Approximate values from a learned model for materials that may not exist:

Lu7BiO12 (I212121)
functional: ML-r2SCAN meta-GGA
Pugh's ductility index (B/G): 2.35

Sr2Zn2TeO6Br2 (P21/c)
functional: ML-r2SCAN meta-GGA
Pugh's ductility index (B/G): 2.39

Mg2Mn2SnSb (P4mm)
functional: ML-r2SCAN meta-GGA
Pugh's ductility index (B/G): 1.75

Ti9Si3Bi6Te26 (P2/m)
functional: ML-r2SCAN meta-GGA
Pugh's ductility index (B/G): 1.59

CaGe(PO4)2 (C2/m)
functional: ML-r2SCAN meta-GGA
Pugh's ductility index (B/G): 1.39

BaAl4In6 (P-6m2)
functional: ML-r2SCAN meta-GGA
Pugh's ductility index (B/G): 3.86

C12H6Cl2O4Pb (Pmn21)
functional: ML-r²SCAN+rVV10
Pugh's ductility index (B/G): 2.74

Co3AlSb4 (Pmmm)
functional: ML-r2SCAN meta-GGA
Pugh's ductility index (B/G): 1.72

Y2NiS (Cmcm)
functional: ML-r2SCAN meta-GGA
Pugh's ductility index (B/G): 2.08

Mg2Ga2Tc2O9 (P-3c1)
functional: ML-r2SCAN meta-GGA
Pugh's ductility index (B/G): 2.10

Sr2MnRh4As3 (P-4m2)
functional: ML-r2SCAN meta-GGA
Pugh's ductility index (B/G): 2.50

CaAg2Ga2 (R3)
functional: ML-r2SCAN meta-GGA
Pugh's ductility index (B/G): 3.96

Cu5ZnO8 (F-43m)
functional: ML-r2SCAN meta-GGA
Pugh's ductility index (B/G): 2.78

Ti4RuO10 (R3c)
functional: ML-r2SCAN meta-GGA
Pugh's ductility index (B/G): 2.76

Ca2PtPdSi2 (Fmmm)
functional: ML-r2SCAN meta-GGA
Pugh's ductility index (B/G): 2.56

Sc3MgZn8 (P3m1)
functional: ML-r2SCAN meta-GGA
Pugh's ductility index (B/G): 1.56

Ba2NiSnO6 (P4/mmm)
functional: ML-r²SCAN+U
Pugh's ductility index (B/G): 1.67

Sb4NbTe4 (I4/m)
functional: ML-r2SCAN meta-GGA
Pugh's ductility index (B/G): 1.94

SrCoAuP (P4/nmm)
functional: ML-r2SCAN meta-GGA
Pugh's ductility index (B/G): 2.38

BaPdAu2 (R-3m)
functional: ML-r2SCAN meta-GGA
Pugh's ductility index (B/G): 2.80

Mo8Zn (I4/mmm)
functional: ML-r2SCAN meta-GGA
Pugh's ductility index (B/G): 2.21

BaBi4O6I2 (I4/mmm)
functional: ML-r²SCAN+rVV10
Pugh's ductility index (B/G): 1.76

Sr3NiCu2 (Cmmm)
functional: ML-r2SCAN meta-GGA
Pugh's ductility index (B/G): 1.81

Y2ScCu5S6 (C2/m)
functional: ML-r2SCAN meta-GGA
Pugh's ductility index (B/G): 2.12

Ge3AuO (Pm-3m)
functional: ML-r2SCAN meta-GGA
Pugh's ductility index (B/G): 4.21

Pt4GaBi5 (C2/m)
functional: ML-r2SCAN meta-GGA
Pugh's ductility index (B/G): 3.51

Zn8CrFe35Sb21P2 (Cm)
functional: ML-r2SCAN meta-GGA
Pugh's ductility index (B/G): 2.02

HoNbSb (Pm)
functional: ML-r2SCAN meta-GGA
Pugh's ductility index (B/G): 1.99

Ta4GeC2Sb2 (P63/mmc)
functional: ML-r2SCAN meta-GGA
Pugh's ductility index (B/G): 2.40

TaNb14Mo (P4/mmm)
functional: ML-r2SCAN meta-GGA
Pugh's ductility index (B/G): 6.56

CuSbTe (C2/m)
functional: ML-r²SCAN+rVV10
Pugh's ductility index (B/G): 2.14

BaAl2Se2S2 (P4/mbm)
functional: ML-r2SCAN meta-GGA
Pugh's ductility index (B/G): 1.68